Machine-learning estimates, not calculations

## gallium(III) nitride (GaN), C_Ga–Nb_Ga pair
surrogate HSE06 results
pairing energy for (C_Ga-Nb_Ga)¹⁺ from C_Ga¹⁺ + Nb_Ga⁰ (positive means attraction): 0.81 eV